These calculated values have been blurred a little, so none is exact

approximate r²SCAN gives interstitial He diffusion in ZnTe (charge state 0) an E_mig for 3D diffusion of 0.58 eV.
approximate HSE gives a pair made of a H interstitial defect and a H interstitial defect in α-Al₂O₃ a binding energy of the complex (E_F at midgap, energy cost of separating the pair) of 0.15 eV.